Estimates, from a fitted model

For each compound: ML-estimated band gap [electron volts]; ML-estimated bulk modulus K [GPa]; ML-estimated highest optical phonon frequency [cm-1]
Mg0.9Cu0.1O (Fm-3m) is 3.25 155 583
Sn0.2Te0.19Pb0.81S0.8 is 0.56 44.0 202
InK3Te2 is 1.81 14.6 159
NaAsSn2S6 is 2.20 24.3 398
PrHo0.05Yb0.95O3 is 3.94 145 614
Mn2CaAs2O8 is 3.51 82 915
YCd3.98Mn0.02B3O10 is 3.73 126 1281
Cs0.8Rb0.2Cl is 7.92 17.9 126
LaBSe2.98S0.02 is 2.10 49.0 759
Rh2NiO4 is 1.78 190 631
Pd3SnTl2O9 is 1.15 161 647
SmFe3S3 is 0.59 87 370
GdCs3As2S8 is 2.42 17.6 471
Bi6Ni4O13 is 2.35 71 640
Li0.94Ag0.06InTe2 is 1.61 27.5 326
KSiSe2 is 2.66 19.1 511